Approximate values from a learned model for possibly hypothetical materials (not first-principles results)

ZnGaPS (P3m1), at 300 K by ML-r²SCAN+rVV10 -> volumetric heat capacity at constant volume 1.85 MJ/(m³ K)